ML-r²SCAN with HSE06 band edges gives P_Si in orthorhombic Cu₂ZnSiSe₄ (remark: further charges may be stable) an E(0/-1) - E_VBM of 1.18 eV.